Estimated by a model fitted to DFT

| Compound | Functional | Remark | Work of separation [J/m²] |
|---|---|---|---|
| Ca2Ge (001)/TeO2 (100) stack | ML-estimated r2SCAN+rVV10 | - | 2.6 |
| GdGaO3 (001)/cubic LaAlO3 (110) stack | ML-estimated r2SCAN+rVV10 | - | 3.4 |
| Au (111)/SrTl (111) stack | ML-estimated r2SCAN+rVV10 | - | 1.9 |
| MoP (0001)/LaAsTe (001) stack | ML-estimated r2SCAN+rVV10 | this method failed a lab check: work of separation | 2.5 |
| ZnO2H2 (001)/MgI2 (0001) stack | ML-estimated r2SCAN+rVV10 | - | 0.2 |
| Sr (111)–ReB2 (11−20) (rhenium diboride type) interface | ML-estimated r2SCAN+rVV10 | this method has passed no lab check, and failed one on pairs that react | 2.6 |
| RuO2 (110)/Mg2Si (110) stack | ML-estimated r2SCAN+rVV10 | this method failed a lab check: work of separation | 2.9 |
| V3B2 (100)/MnAl (001) stack | ML-estimated r2SCAN+rVV10 | - | 5.2 |
| InS (100)/CaHBr (001) stack | ML-estimated r2SCAN+rVV10 | - | 0.2 |
| Ni3Si (110)/ZnSe (110) stack | ML-estimated r2SCAN+rVV10 | this method failed a lab check: work of separation | 1.9 |
| Al (100)/Ta3Al2C (100) stack | ML-estimated r2SCAN+rVV10 | - | 3.4 |
| Fm-3m Mg2Sn(111) on P-3m1 CaCd2As2(10-11) | ML-estimated r2SCAN+rVV10 | - | 0.8 |